## Ta$_3$B$_4$/GaN(000$\bar{1}$)
ML-r2SCAN with HSE06 band edges results
remark: this method failed a lab check
electron barrier: 0.6 eV

## VRh$_3$/GaN(0001)
ML-r2SCAN with HSE06 band edges results
remark: this method failed a lab check
electron barrier: 1.6 eV

## Ni$_3$Si/CdTe(110)
ML-r2SCAN with HSE06 band edges results
remark: this method failed a lab check
electron barrier: 0.1 eV

## Sc$_3$In/Si(100), with segregated Se
ML-r2SCAN with HSE06 band edges results
remark: this method failed a lab check
electron barrier: 0.2 eV

## Au2Bi on c-BN(001)
ML-r2SCAN with HSE06 band edges results
remark: this method failed a lab check
electron barrier: 3.2 eV

## ZrGa2 on H-terminated diamond(110)
ML-r2SCAN with HSE06 band edges results
remark: this method failed a lab check
electron barrier: 4.9 eV

## ZrAl$_3$/diamond(111)
ML-r2SCAN with HSE06 band edges results
remark: this method failed a lab check
electron barrier: 4.2 eV

## NbSn$_2$/β-Ga$_2$O$_3$(010)
ML-r2SCAN with HSE06 band edges results
remark: this method failed a lab check
electron barrier: 0.5 eV

## Ni$_5$Ga$_3$/GaN(10$\bar{1}$0)
ML-r2SCAN with HSE06 band edges results
remark: this method failed a lab check
electron barrier: 1.2 eV

## Zn/6H-SiC(000$\bar{1}$)
ML-r2SCAN with HSE06 band edges results
remark: this method failed a lab check
electron barrier: 2.5 eV

## TiGa$_3$/ZnO(10$\bar{1}$0)
ML-r2SCAN with HSE06 band edges results
remark: this method failed a lab check
electron barrier: -0.3 eV

## ZrGa$_2$/Si(111)
ML-r2SCAN with HSE06 band edges results
remark: this method failed a lab check
electron barrier: 0.3 eV

## CrB/GaAs(100)
ML-r2SCAN with HSE06 band edges results
remark: this method failed a lab check
electron barrier: 0.6 eV

## ScCu$_2$Ga/SiGe(110)
ML-r2SCAN with HSE06 band edges results
remark: this method failed a lab check
electron barrier: 0.5 eV

## Pd2As on AlGaN2(0001)
ML-r2SCAN with HSE06 band edges results
remark: this method failed a lab check
electron barrier: 1.8 eV

## HfGa2 on AlSb(001)
ML-r2SCAN with HSE06 band edges results
remark: this method failed a lab check
electron barrier: 0.9 eV

## TiAl$_3$/Ga$_2$AsSb(110)
ML-r2SCAN with HSE06 band edges results
remark: this method failed a lab check
electron barrier: 0.0 eV

## Sm/GaN(0001)
ML-r2SCAN with HSE06 band edges results
remark: this method failed a lab check; 4f levels left out
electron barrier: 0.8 eV

## Er3Si5 on β-Ga2O3(001)
ML-r2SCAN with HSE06 band edges results
remark: this method failed a lab check; 4f levels left out
electron barrier: -0.2 eV

## ScPt$_3$/GaP(100)
ML-r2SCAN with HSE06 band edges results
remark: this method failed a lab check
electron barrier: 1.0 eV

## NbZn$_3$/In$_2$AsP(001)
ML-r2SCAN with HSE06 band edges results
remark: this method failed a lab check
electron barrier: 0.0 eV

## PtSn$_4$/AlGaN$_2$(000$\bar{1}$)
ML-r2SCAN with HSE06 band edges results
remark: this method failed a lab check
electron barrier: 2.3 eV

## Zr$_6$FeAl$_2$/c-BN(110)
ML-r2SCAN with HSE06 band edges results
remark: this method failed a lab check
electron barrier: 3.0 eV

## HfRu on CdS(10-10)
ML-r2SCAN with HSE06 band edges results
remark: this method failed a lab check
electron barrier: 0.1 eV

## CoGa$_3$/InP(100)
ML-r2SCAN with HSE06 band edges results
remark: this method failed a lab check
electron barrier: 0.3 eV

## NbCo$_2$Ga/Si(110)
ML-r2SCAN with HSE06 band edges results
remark: this method failed a lab check
electron barrier: 0.4 eV

## V2Ga5 on ZnTe(110)
ML-r2SCAN with HSE06 band edges results
remark: this method failed a lab check
electron barrier: 1.2 eV

## Mg2Er on InGaP2(001)
ML-r2SCAN with HSE06 band edges results
remark: this method failed a lab check; 4f levels left out
electron barrier: 0.5 eV

## Mg$_2$Au/InGaAs$_2$(001)
ML-r2SCAN with HSE06 band edges results
remark: this method failed a lab check
electron barrier: -0.2 eV

## NbRh$_3$/Si(111), with segregated Zr
ML-r2SCAN with HSE06 band edges results
remark: this method failed a lab check
electron barrier: 0.6 eV

## AuCu/Cd$_2$SeTe(110)
ML-r2SCAN with HSE06 band edges results
remark: this method failed a lab check
electron barrier: 0.1 eV

## HfC on Si(111)
ML-r2SCAN with HSE06 band edges results
remark: this method failed a lab check
electron barrier: 0.3 eV